Estimated by a model fitted to DFT

Task: estimate the ML-r2SCAN+rVV10 result for P6/mmm TiB2(0001) on P212121 ZnO2H2(001) (remark: this method failed a lab check: work of separation).
Answer: ideal work of separation 3.1 J/m2

Task: estimate the ML-r2SCAN+rVV10 result for trigonal La2O2Se(0001) on β-BaCu4S3(010).
Answer: ideal work of separation 0.4 J/m2

Q: What does ML-r2SCAN+rVV10 give for rhombohedral NaInS2(10-11) on 4H-CdBr2(0001)?
A: The ideal work of separation is 0.2 J/m2.

Q: What does ML-r2SCAN+rVV10 give for orthorhombic CaSO4(010) on rhombohedral RbHoO2(0001)?
A: The ideal work of separation is 0.2 J/m2.

Q: What does ML-r2SCAN+rVV10 give for hexagonal NiSb(10-11) on monoclinic Li3TaO4(001) (remark: this method failed a lab check: work of separation)?
A: The ideal work of separation is 1.1 J/m2.

Q: What does ML-r2SCAN+rVV10 give for tetragonal Sn(101) on cubic ScPd3(110)?
A: The ideal work of separation is 3 J/m2.

Q: What does ML-r2SCAN+rVV10 give for P63/mmc Co(0001) on Pmmn Cu3Al(100)?
A: The ideal work of separation is 3.6 J/m2.

Task: estimate the ML-r2SCAN+rVV10 result for rhombohedral NaScO2(0001) on monoclinic Te2O5(001).
Answer: ideal work of separation 0.8 J/m2

Task: estimate the ML-r2SCAN+rVV10 result for tetragonal SnO2(100) on monoclinic Te2O5(100).
Answer: ideal work of separation 1.5 J/m2

Q: What does ML-r2SCAN+rVV10 give for fcc Au(111) on hexagonal Hf5Al3N(0001)?
A: The ideal work of separation is 3.7 J/m2.

Q: What does ML-r2SCAN+rVV10 give for body-centered tetragonal In(101) on cubic YH2(111)?
A: The ideal work of separation is 1.2 J/m2.

Q: What does ML-r2SCAN+rVV10 give for Au(001)/Li-terminated γ-LiAlO2-structured LiAlO2(101) (remark: this method failed a lab check: a work of adhesion's change between two substrates)?
A: The ideal work of separation is 0.6 J/m2.

Task: estimate the ML-r2SCAN+rVV10 result for MAX-phase V2GaC(0001) on trigonal SrMg2As2(0001) (remark: this method failed a lab check: work of separation).
Answer: ideal work of separation 2.2 J/m2

Task: estimate the ML-r2SCAN+rVV10 result for hexagonal VB2(10-12) on orthorhombic InBr(010) (remark: this method failed a lab check: work of separation).
Answer: ideal work of separation 1.5 J/m2

Q: What does ML-r2SCAN+rVV10 give for F-43m CdS(110) on P4/mmm K2PtCl4(001)?
A: The ideal work of separation is 0.2 J/m2.

Task: estimate the ML-r2SCAN+rVV10 result for tetragonal CoPt(001) on tetragonal AgIn5Se8(001) (remark: this method failed a lab check: work of separation).
Answer: ideal work of separation 2.2 J/m2

Q: What does ML-r2SCAN+rVV10 give for cubic SrTl(100) on rutile IrO2(101)?
A: The ideal work of separation is 2.9 J/m2.

Task: estimate the ML-r2SCAN+rVV10 result for Pm-3m ScRh3(111) on P-3m1 BaMg2Bi2(0001) (remark: this method failed a lab check: work of separation).
Answer: ideal work of separation 2.1 J/m2

Task: estimate the ML-r2SCAN+rVV10 result for Immm Na2PtO2(010) on Cmcm SnSe(010).
Answer: ideal work of separation 0.6 J/m2

Q: What does ML-r2SCAN+rVV10 give for cubic TiIr3(110) on tetragonal ZrS(001)?
A: The ideal work of separation is 2.6 J/m2.

Q: What does ML-r2SCAN+rVV10 give for hexagonal TaSi2(0001) on C40 TaGe2(0001)?
A: The ideal work of separation is 4.7 J/m2.

Q: What does ML-r2SCAN+rVV10 give for cubic YZn(100) on cubic Sc4C3(100) (remark: this method failed a lab check: work of separation)?
A: The ideal work of separation is 2.4 J/m2.

Task: estimate the ML-r2SCAN+rVV10 result for tetragonal CuAu(101) on fcc Pt(110).
Answer: ideal work of separation 3.3 J/m2

Task: estimate the ML-r2SCAN+rVV10 result for Hf(0001) on TaN-ended Ta2N(11−21) (ε-Fe2N structure) (remark: this method has passed no lab check, and failed one on pairs that react).
Answer: ideal work of separation 4.6 J/m2

Q: What does ML-r2SCAN+rVV10 give for hexagonal Nb2GaC(0001) on tetragonal CuGaSe2(101) (remark: this method failed a lab check: work of separation)?
A: The ideal work of separation is 2.9 J/m2.

Q: What does ML-r2SCAN+rVV10 give for cubic Ge(100) on monoclinic LaNbO4(22-1)?
A: The ideal work of separation is 0.9 J/m2.

Task: estimate the ML-r2SCAN+rVV10 result for orthorhombic Hf3AlN(010) on tetragonal CuAu(001).
Answer: ideal work of separation 4.4 J/m2

Task: estimate the ML-r2SCAN+rVV10 result for I-42m V3S(110) on Cmmm Nb5B6(010).
Answer: ideal work of separation 5 J/m2

Task: estimate the ML-r2SCAN+rVV10 result for rhombohedral As(0001) on cubic ScAs(100).
Answer: ideal work of separation 0.6 J/m2

Task: estimate the ML-r2SCAN+rVV10 result for orthorhombic Nb2B3(010) on monoclinic BaTi2O5(001) (remark: this method failed a lab check: work of separation).
Answer: ideal work of separation 1.3 J/m2

Task: estimate the ML-r2SCAN+rVV10 result for B2 VTc(110) on C15 MgCu2(111).
Answer: ideal work of separation 3.7 J/m2

Q: What does ML-r2SCAN+rVV10 give for cubic AlAs(111)A on trigonal La2O2Se(0001)?
A: The ideal work of separation is 1.9 J/m2.